| formula | functional | remark | EWF [eV] |
|---|---|---|---|
| amorphous ZrO2–largely disordered Zr3Hf interface, interfacial oxygen 4.5 nm⁻² | ML-DFT-r2SCAN | a learned potential made the glass; this method failed a lab check | 3.52 |
| amorphous HfO2–largely disordered Zr3Rh interface | ML-DFT-r2SCAN | a learned potential made the glass; this method failed a lab check | 3.55 |
| amorphous HfSiO4–largely disordered RhTi interface | ML-DFT-r2SCAN | a learned potential made the glass; this method failed a lab check | 4.15 |
| amorphous ZrO2–crystalline InTa interface | ML-DFT-r2SCAN | a learned potential made the glass; this method failed a lab check | 3.76 |
| amorphous ZrO2–crystalline Ni3Ag interface | ML-DFT-r2SCAN | a learned potential made the glass; this method failed a lab check | 4.39 |
| amorphous HfO2–Y3Mo interface, interfacial oxygen 2 nm⁻² | ML-DFT-r2SCAN | a learned potential made the glass; this method failed a lab check | 3.31 |
| amorphous Al2O3–crystalline Re3Zr interface | ML-DFT-r2SCAN | a learned potential made the glass; this method failed a lab check | 4.09 |
| Ni3Ta on amorphous Al2O3 | ML-DFT-r2SCAN | a learned potential made the glass; this method failed a lab check | 4.23 |
| amorphous Al2O3–Sr3Be interface, interfacial oxygen 7 nm⁻² | ML-DFT-r2SCAN | a learned potential made the glass; this method failed a lab check | 3.24 |
| amorphous ZrO2–largely disordered Ca3Ir interface | ML-DFT-r2SCAN | a learned potential made the glass; this method failed a lab check | 3.51 |
| amorphous HfSiO4–crystalline HfTaN2 interface | ML-DFT-r2SCAN | a learned potential made the glass; this method failed a lab check | 4.67 |
| amorphous ZrO2–crystalline Ni3Pt interface | ML-DFT-r2SCAN | a learned potential made the glass; this method failed a lab check | 4.68 |